Estimates for ideal, clean interfaces

According to ML-predicted r²SCAN+rVV10, Mg(0001) on B-ended Ta2B(001) (CuAl2 structure) (remark: this method has passed no lab check, and failed one on pairs that react) has an interface separation energy of 2.4 J/m2.